To the reader: each result here is what a machine-learned model estimates the named functional would give, not a calculation or measurement. Some random noise has been added.

ML-DFT-r2SCAN segregation energy per atom (most stable interface position minus a position inside the semiconductor) for sulfur at an interstitial site at the interface of Ni₃Sn₄ on Ge(110) (remark: an idealized interface): -3.0 eV.
ML-DFT-r2SCAN best-site segregation energy for Sb on SiGe(001) with substitutional boron at the interface (remark: an idealized interface): -0.63 eV.
If you need the interfacial dopant segregation energy for nitrogen on the Si sublattice at the plane of contact between a-AlO₁.₂₉N₀.₁₄ and Si(001) (remark: an idealized interface; a learned potential made the glass), ML-DFT-r2SCAN gives about -1.5 eV.
ML-DFT-r2SCAN | a single hydrogen interstitial at the Zr₂Si (relaxed from COD 2310931)/Si(111) interface (remark: an idealized interface) | minimum segregation energy (interface minus semiconductor interior, at the most favourable site) | -1.98 eV
Checked the ML-DFT-r2SCAN solute segregation energy (energy with the dopant at its preferred interface site less that with it in the semiconductor) for a single bismuth atom replacing Si sitting between the CaSi film and the SiGe(001) surface (remark: an idealized interface) and got -2.29 eV.
Note on interstitial tungsten at the interface of Si(110) with an overlayer of Cu (fcc) (remark: an idealized interface): segregation energy (negative when the best interface site is more stable than a site inside the semiconductor) with ML-DFT-r2SCAN is -1.96 eV.
The solute segregation energy (energy with the dopant at its preferred interface site less that with it in the semiconductor) for a single chromium interstitial at the buried interface of Ga-covered Ge(001) (remark: an idealized interface), according to ML-DFT-r2SCAN, is -2.34 eV.
Modelling the magnesium-on-Si substitution at the SiGe(001) face beneath a layer of V₅Si₃ (relaxed from COD 1539602) (remark: an idealized interface) with ML-DFT-r2SCAN, one finds that the solute segregation energy (energy with the dopant at its preferred interface site less that with it in the semiconductor) is -1.6 eV.
With the ML-DFT-r2SCAN functional, the bulk-to-interface segregation energy for substitutional carbon at the interface that Si(111) forms with Yb₃Ge₅ (remark: an idealized interface) works out to -0.3 eV.
As for an extra vanadium atom between lattice sites in the interfacial region of Cr₃Si/SiGe(001) (remark: an idealized interface), the segregation energy (final minus initial energy as the dopant leaves the semiconductor interior for the best interface site) with ML-DFT-r2SCAN comes out at about -3.1 eV.
The ML-DFT-r2SCAN segregation energy (final minus initial energy as the dopant leaves the semiconductor interior for the best interface site) for a single bismuth atom replacing Si placed at the Nb₃Ga₂ (relaxed from COD 1523839)-on-Si(110) interface (remark: an idealized interface) is -1.0 eV.
We report the ML-DFT-r2SCAN bulk-to-interface transfer energy (dopant energy at the best interface site minus that in the semiconductor) for substitutional magnesium on the Si site where ZrW₂ (relaxed from COD 1540828) meets Si(110) (remark: an idealized interface) as about -3.7 eV.
Checked the ML-DFT-r2SCAN segregation energy for a-Y₀.₆B₀.₄O₁.₅ on Si(001) with the vanadium interstitial at the interface (remark: an idealized interface; a learned potential made the glass) and got 0.2 eV.
For the interface segregation energy (referenced to the dopant inside the semiconductor, negative if the best interface site attracts it) for the S_Si substitutional defect at the interface between W and Si(111) (remark: an idealized interface), the ML-DFT-r2SCAN value is about -2.2 eV.
In the case of bismuth on a host lattice site placed at the Yb₃Si₅-on-Ge(001) interface (remark: an idealized interface), the interface segregation energy from ML-DFT-r2SCAN is -1.8 eV.
Next is carbon at a site normally held by Si at the interface that Si(111) forms with YGe (remark: an idealized interface), where ML-DFT-r2SCAN puts the bulk-to-interface transfer energy (dopant energy at the best interface site minus that in the semiconductor) at -0.8 eV.
Checked the ML-DFT-r2SCAN segregation energy for one phosphorus atom in place of a host Si atom at the junction of Sr₅Si₃ (relaxed from COD 8101453) and SiGe(001) (remark: an idealized interface) and got about -1.8 eV.
